We used a machine-learned model to estimate what the named method would give for every value below; these are not calculations or measurements. Some random noise has been added.

Evaluating the neutral-interstitial binding energy for an interstitial Ti atom added to a vacant site bordered by four C in substitutional positions in silicon with ML-estimated HSE06 gives 4.0 eV.
Checked the ML-estimated r2SCAN relaxed interfacial work of separation for a film of Au(001) on α-MoB-type WB(112) with 7.8 atoms/nm² of C at the interface (remark: not checked against measurements) and got 1.4 J/m2.
The binding energy (cost of moving the two defects far apart, all species neutral) for substitutional Se on the S site and the Cu_Mo substitutional defect side by side in monolayer MoS2, according to ML-estimated HSE06, is 0.4 eV.
The short answer is that the ML-estimated r2SCAN best-site segregation energy (interface minus semiconductor interior) for one Fe atom in an interstitial position where Ta3Sn meets Si(110) (remark: an idealized interface) is -3.2 eV.
Within ML-estimated HSE06, the neutral-state binding energy for the nearest-neighbour pair of one Fe atom in place of a host Sn atom and H at an interstitial site in SnO2 comes to 3.0 eV.
The ML-estimated r2SCAN value of the segregation energy per atom (most stable interface position minus a position inside the semiconductor) for the Mo/Si(111) heterointerface hosting one Cr atom in an interstitial position (remark: an idealized interface) is -2.0 eV.
With the ML-estimated HSE06 functional, the total vacancy-dopant binding energy for the vacancy-centred SeN3V cluster in Ge (remark: all defects neutral) works out to 8.1 eV.
According to ML-estimated HSE06, the association energy (energy released on pairing, with all species neutral) for a single Sc adatom as a nearest neighbour of one W atom adsorbed on the sheet in monolayer MoS2 equals about 2.39 eV.
When bixbyite-type In2O3(110) coated with Rh(001), with P at an areal density of 11.7 nm^-2 at the boundary (remark: not checked against measurements) is treated with ML-estimated r2SCAN, the work of separation (relaxed, with the impurity staying on whichever surface gives the lower energy) is 0.95 J/m².
